Estimated by a model fitted to DFT

Task: estimate the ML-predicted r2SCAN result for the interstitial Nb atom with charge +5 in MgO (rock-salt).
Answer: kinetic barrier to long-range diffusion 3.57 eV

Task: estimate the ML-estimated r2SCAN result for Cu_Be with a neighbouring V_Be in charge state -4 in wurtzite BeO.
Answer: migration energy 1.77 eV

Q: What does ML-estimated r2SCAN give for the interstitial Ta atom [+2] in HfZrO4 (Pc) (ordered ferroelectric)?
A: The energy barrier for diffusion (excluding formation) is 2.19 eV.

Task: estimate the surrogate r2SCAN result for interstitially diffusing Ti with charge 0 in SiC (4H).
Answer: migration barrier 2.72 eV

Q: What does ML-estimated r2SCAN give for interstitial Fe, q = +4 in ZrO2 (tetragonal)?
A: The migration barrier is 2.35 eV.

Q: What does surrogate r2SCAN give for C_Te with a neighbouring V_Te, q = 0 in ZnTe (F-43m) (zinc-blende)?
A: The activation energy for migration is 1.91 eV.

Task: estimate the ML-estimated r2SCAN result for La_Si + V_Si complex in NiSi2 (Fm-3m) (fluorite-type).
Answer: activation energy for migration 2.16 eV

Q: What does ML-estimated HSE06 give for F interstitial [+1] in zinc-blende ZnS?
A: The kinetic barrier to long-range diffusion is 1.78 eV.

Q: What does surrogate HSE06 give for interstitial S diffusion in LiTaO3 (R3c) (rhombohedral, charge -2)?
A: The rate-limiting migration barrier is 1.23 eV.

Task: estimate the estimated HSE06 result for Pt atom at an interstitial site, q = 0 in CdTe (zinc-blende).
Answer: diffusion barrier 0.69 eV

Q: What does ML-predicted r2SCAN give for Co-site C with an adjacent Co vacancy in fluorite-type CoSi2?
A: The kinetic barrier to long-range diffusion is 2.98 eV.

Task: estimate the ML-predicted r2SCAN result for the Re_Ti-V_Ti pair in TiSi2 (Fddd) (C54).
Answer: hopping barrier for long-range diffusion 4.73 eV